Surrogate-model predictions

According to estimated r2SCAN+rVV10, Fddd TiGe2(111) on Cmcm BaZnOS(010) (remark: this method failed a lab check: work of separation) has a work of separation of 0.5 J/m². At the estimated r2SCAN+rVV10 level, I41/amd YSi2(001) on Fd-3m MgCu2(100) shows a work of separation of 2.63 J/m². According to estimated r2SCAN+rVV10, a Ti(0001)/B-terminated Mo2B(001) stack (remark: this method has passed no lab check, and failed one on pairs that react) has a work of separation of 5.47 J/m². At the estimated r2SCAN+rVV10 level, Re(10-10) (P63/mmc) on top of Pt(111) (Fm-3m) shows a work of separation of 5.35 J/m². At the estimated r2SCAN+rVV10 level, TbHg(111) (Pm-3m) on top of YRh2(111) (Fd-3m) shows a work of separation of 3.89 J/m². At the estimated r2SCAN+rVV10 level, TiIr3(111) (Pm-3m) on top of Zn2PN3(100) (Cmc21) (remark: this method failed a lab check: work of separation) shows a work of separation of 2.32 J/m². According to estimated r2SCAN+rVV10, Fe(111) (Im-3m) on top of SrSn2As2(0001) (R-3m) has a work of separation of 2.64 J/m². According to estimated r2SCAN+rVV10, Cmcm YSi(111) on I4/mmm HfH2(101) has a work of separation of 1.91 J/m². At the estimated r2SCAN+rVV10 level, V(110) (Im-3m) on top of Ti6Ge5(010) (Ibam) shows a work of separation of 4.29 J/m². At the estimated r2SCAN+rVV10 level, CoSi(110) (P213) on top of Ti6O(0001) (P-31c) shows a work of separation of 4.19 J/m². According to estimated r2SCAN+rVV10, Er(0001) (P63/mmc) on top of Mo(110) (Im-3m) has a work of separation of 3.63 J/m². According to estimated r2SCAN+rVV10, NbB2(10-11) (P6/mmm) on top of Fe3C(110) (Pnma) has a work of separation of 3.73 J/m².